crystal  space group  case  method  formation energy [eV]
orthorhombic MoTiLi2O6  Pnn2, orthorhombic  neutral O vacancy (VO), μ_O at the O-rich limit  ML-r2SCAN  4.01